Estimates, from a fitted model

Table. ML-estimated C44 [GPa].
NaBr0.12Cl0.88, 12.5
Br2 Cu1 O6, 16.6
Fe1 I3 Li1, 6.7
ordered K0.5Rb0.5Br, 4.41
Al0.8Co5.056Pt1.264W0.88, 132
Ga1 O4 V1, 50
IrS0.394O1.576 (Pa-3), 85
Cs1 F3 Zn1, 22.3